ML-HSE06 + spin-orbit coupling predicts that the In₀.₃₁₂₅Ga₀.₆₈₇₅Sb/In₀.₅₆₂₅Al₀.₁₈₇₅Ga₀.₂₅As heterojunction grown on GaSb(110) (remark: this method failed a lab check) has a conduction band offset (In₀.₅₆₂₅Al₀.₁₈₇₅Ga₀.₂₅As relative to In₀.₃₁₂₅Ga₀.₆₈₇₅Sb) of -0.8 eV.

ML-HSE06 + spin-orbit coupling gives the GaAs₀.₃₁₂₅P₀.₆₈₇₅/GaP₀.₈₁₂₅Sb₀.₁₈₇₅ heterojunction grown on GaAs(001) (remark: this method failed a lab check) a conduction band offset (GaP₀.₈₁₂₅Sb₀.₁₈₇₅ relative to GaAs₀.₃₁₂₅P₀.₆₈₇₅) of 0.0 eV.